{"formula": "La2NiZn6", "sg": "P-3m1", "xc": "ML-r²SCAN", "reflectance at a wavelength of 550 nm [%]": 62.5}